Values estimated by a neural network for known or invented materials.

formula & space group & theory & result \\
\hline
Ba4As2O(001)/MoSe2(0001) heterointerface, fit 2 & - & ML-r²SCAN+rVV10 with HSE06 band edges & band offset VBM(Ba4As2O) − VBM(MoSe2) 0.87 eV \\
In2AuS4 & F-43m, #216 & ML-r2SCAN & rigidity modulus 14.1 GPa \\